These calculated values have been blurred a little, so none is exact.

Method: approximate r2SCAN meta-GGA; property: ε(1+/0) − E$_v$; structure: a magnesium dopant on a titanium site paired with an yttrium dopant on a titanium site (Mg$_{\mathrm{Ti}}$–Y$_{\mathrm{Ti}}$) in anatase (TiO$_2$) (remark: the host may rearrange around Mg_Ti–Y_Ti(+1); a lower state of Mg_Ti–Y_Ti(+1) may be missing; the host may rearrange around Mg_Ti–Y_Ti(0)); value: about 0.28 eV.
The table lists the approximate HSE06 with spin–orbit coupling ΔE$_c$ (InAs$_{0.5625}$Sb$_{0.4375}$ relative to In$_{0.6875}$Ga$_{0.3125}$As$_{0.75}$Sb$_{0.25}$) for the In$_{0.6875}$Ga$_{0.3125}$As$_{0.75}$Sb$_{0.25}$/InAsSb (43.75% Sb) interface, (001) orientation, at the in-plane lattice constant of AlSb (remark: a layer has next to no gap) as about 0.1 eV.
Using approximate HSE06 hybrid DFT, we find that the binding energy (neutral pair from neutral constituents, positive means attraction) for Y on Al's site next to a vacancy of O in alpha-Al2O3 (R-3c) is about 0.73 eV.
The energy barrier for three-dimensional migration for the cadmium–vacancy pair moving on the magnesium sublattice in MgO (charge state -2), according to approximate HSE06 hybrid DFT, is about 2.46 eV.
Evaluating the segregation energy ΔE$_{seg}$ vs. bulk for B for Ge in plane 3 (site 2, with 4 Ge as neighbours) at a contact of amorphous Ti0.50Ge0.50 on Ge, sample 1 with approximate r2SCAN (Ansatz, on VASP's structure) gives about 0.22 eV.
System: a chlorine dopant on an oxygen site paired with an oxygen interstitial (Cl$_{\mathrm{O}}$–O$_{\mathrm{i}}$) in corundum (Al$_2$O$_3$); functional: approximate HSE06 hybrid DFT; binding energy (neutral pair from neutral constituents, positive means attraction): about 3.72 eV.
Approximate HSE06 hybrid DFT puts the peak energy of the highest guest-atom jump for the phosphorus–vacancy pair moving on the nitrogen sublattice in AlN (charge state +1) at 3.70 eV.
Applied to As on N's site next to Ca on Ga's site in wurtzite GaN (P63mc) (remark: As_N–Ca_Ga(+4) can rearrange into a lower defect; As_N–Ca_Ga(+4) may not be converged; As_N–Ca_Ga can rearrange into a lower defect; the host may rearrange around As_N–Ca_Ga(+4)), approximate HSE06 hybrid DFT gives the binding energy (E$_F$ at the VBM, positive means attraction) as about 2.1 eV.
